Rough figures, taken from calculations and perturbed at random.

For Sb(0001) on a Ti-terminated Ti$_{2}$SnC(0001) substrate, approximate r²SCAN+rVV10 gives the separation work as 2.01 J/m^2.
For the ideal work of separation (W$_{sep}$) of a cubic YPd$_{3}$(110)/hexagonal TiSe(10-10) stack, approximate r²SCAN+rVV10 yields 2.1 J/m^2.
In this work, the separation work for Fe(110) on SrSnO3(001) (orthorhombic perovskite structure) (remark: the interface didn't stay intact; this method failed a lab check: a work of adhesion's change between two substrates) at the approximate r²SCAN+rVV10 level is about 2.69 J/m^2.
Question: For a cubic LaRu$_{2}$(100)/tetragonal Hf$_{3}$Ge(100) stack, what is the ideal work of separation (W$_{sep}$) in approximate r²SCAN+rVV10? Answer: 4.23 J/m^2.
The approximate r²SCAN+rVV10 value of the ideal work of separation (W$_{sep}$) for a hexagonal Hf(0001)/bcc K(110) stack is about 0.77 J/m^2.
Note on a tetragonal NbP(001)/tetragonal Ba$_{3}$SiO$_{5}$(001) stack (remark: this method failed a lab check: work of separation): ideal work of separation (W$_{sep}$) with approximate r²SCAN+rVV10 is about 1.4 J/m^2.
With the approximate r²SCAN+rVV10 functional, the separation work for Sn(100) on a BP(110) substrate (remark: this method failed its lab check) works out to 0.81 J/m^2.
